Predictions of a model fitted to DFT for real and hypothetical materials (not calculations)

| compound | symmetry | functional | Young's modulus [GPa] |
|---|---|---|---|
| tetragonal Li3Fe4As3P | P4mm | ML-GGA-PBEsol | 107 |
| orthorhombic Na4Ba6Mg2NF17 | Cmmm | ML-r²SCAN | 84 |
| tetragonal Zn30NiCrO32 | P4/mmm | ML-r²SCAN+U | 198 |
| monoclinic Ag2CuSiO4 | P2/m | ML-r²SCAN+U | 107 |
| tetragonal Rh2Al2Ge | I4/mmm | ML-r²SCAN | 171 |
| tetragonal Ce2P3S | P4mm | ML-r²SCAN+rVV10 | 123 |
| trigonal YIn5(BO3)6 | P-3 | ML-r²SCAN | 187 |
| tetragonal FeCu5Si2Ni2 | P4/mnc | ML-r²SCAN | 167 |